Estimates, from a fitted model

# ML-estimated Debye temperature [kelvin]; ML-estimated total thermal conductivity [W/(m K)]; ML-estimated formation enthalpy [eV atom⁻¹]; ML-estimated Young's modulus [GPa]; ML-estimated bulk modulus K [GPa]
SrMg2P2 424 6.9 -1.1 101 55
ZnCa2Sb2 255 1.44 -0.9 61 43.0
Ca2Na3SbO6 510 3.61 -2.4 134 88
Ag0.91Zn0.09 218 215 -0.01 84 103
RuZnCa2O6 448 2.42 -2.2 138 155
Zn13Ti 334 36.3 -0.11 126 88
SmSb0.9As0.1Te 230 7.4 -1.3 89 66
Cd3Ho 213 37.3 -0.33 76 64